Crystal & Space group & Case & Method & Lattice thermal conductivity [W/(m K)] \\
\hline
Fe₆TeO₁₂ & R-3 & T = 300 K & ML-r2SCAN meta-GGA & 7 \\
La₂MnWO₆ & P2₁/c & T = 300 K & ML-r²SCAN+U & 3.4 \\